Surrogate-model predictions

surrogate r2SCAN+rVV10 gives Fm-3m K2Se(110) on Pmc21 AlGaN2(010) [wurtzite (10-10)] an ideal work of separation of 0.97 J/m^2.
surrogate r2SCAN+rVV10 gives rhombohedral Al2O3(01-12)/tetragonal Ba2HfS4(001) an ideal work of separation of 1.07 J/m^2.
surrogate r2SCAN+rVV10 predicts that hexagonal Tc(0001)/cubic KMgF3(100) (remark: this method failed a lab check: work of separation) has an ideal work of separation of 0.71 J/m^2.
surrogate r2SCAN+rVV10 gives cubic ScSe(100)/rhombohedral NaRhO2(10-14) (remark: this method failed a lab check: work of separation) an ideal work of separation of 2.22 J/m^2.
surrogate r2SCAN+rVV10 predicts that orthorhombic Cu2GeTe3(010)/fcc Al(111) has an ideal work of separation of 0.89 J/m^2.
surrogate r2SCAN+rVV10 gives I-4 Zr3Te(110) on Cmcm CrB(010) an ideal work of separation of 4.82 J/m^2.
surrogate r2SCAN+rVV10 gives Fm-3m NaBr(110) on Pnma BaI2(101) an ideal work of separation of 0.32 J/m^2.
surrogate r2SCAN+rVV10 gives fcc Al(100)/cubic SrZrO3(110) (remark: this method failed a lab check: work of separation) an ideal work of separation of 1.4 J/m^2.
surrogate r2SCAN+rVV10 predicts that CuAu(101)/B-terminated ScB2(0001) (remark: this method has passed no lab check, and failed one on pairs that react) has an ideal work of separation of 3.4 J/m^2.
surrogate r2SCAN+rVV10 gives cubic ScPt3(100)/monoclinic CuAl(10-1) an ideal work of separation of 4.41 J/m^2.
surrogate r2SCAN+rVV10 predicts that cubic HoTe(100)/antiperovskite Ti3AlN(100) has an ideal work of separation of 2.1 J/m^2.
surrogate r2SCAN+rVV10 gives tetragonal MnPd(001)/rhombohedral Pd20Te7(01-12) an ideal work of separation of 3.31 J/m^2.